Surrogate-model predictions

ML-estimated r²SCAN run on gallium mononitride (space group P6₃mc), Zrᵢ migration, wurtzite, doubly positive finished: migration barrier = 1.75 eV
ML-HSE06 run on carborundum (space group F4̄3m), Moᵢ migration, 3C, doubly positive finished: migration barrier = 2.64 eV
estimated HSE06 run on hafnium(IV) oxide (space group Pca2₁), (Zr_Hf–P_O) defect complex finished: binding energy of the complex (energy released on pairing) for P_O⁺³ + Zr_Hf⁰ -> (P_O–Zr_Hf)⁺³ = 0.1 eV